Machine-learning estimates, not calculations

- hexagonal C (0001)/half-Heusler TmNiSb (100): ML-estimated r²SCAN+rVV10 (remark: this method failed a lab check: work of separation) work per unit area to separate the interface into two free surfaces 0.68 J/m^2
- Pmmn Cu3Al(001) on Fm-3m Pt(110): ML-estimated r²SCAN+rVV10 work per unit area to separate the interface into two free surfaces 4.19 J/m^2